{"formula": "RbPS3", "sg": "C2/m, No. 12", "case": "neutral point defect Va_{P}, P-rich growth conditions", "xc": "ML-DFT-r2SCAN", "change of net moment [μB]": 1.01}
{"formula": "TiCF7", "sg": "I-4m2, No. 119", "xc": "ML-r²SCAN+U", "gap slope with pressure [meV/GPa]": 2}
{"formula": "Se2N3O3F11", "sg": "P-1, No. 2", "xc": "ML-GW (G0W0@r²SCAN)", "predicted band gap with spin-orbit coupling [eV]": 6.61}
{"formula": "AlInN2 (010) [wurtzite (10-10)]/Sr3P2O8 (0001) stack", "xc": "ML-r²SCAN+rVV10", "interface dipole [eV]": 2.40}
{"formula": "Dy2InSi2", "sg": "P4/mbm, No. 127", "xc": "ML-DFT-r2SCAN", "hydrostatic bulk modulus [GPa]": 82}
{"formula": "MnGe3P2S9", "sg": "C2/c, No. 15", "case": "temperature: 300 K", "xc": "ML-DFT-r2SCAN", "median speed (heat carriers) [km/s]": 1.97}
{"formula": "Ag4MgAl3", "sg": "I4/mmm, No. 139", "xc": "ML-DFT-r2SCAN", "Debye temperature [K]": 266}
{"formula": "Cs2Ag2SeS", "sg": "P-42_1m, No. 113", "xc": "ML-r²SCAN+SOC", "valence spin splitting [meV]": 0.01}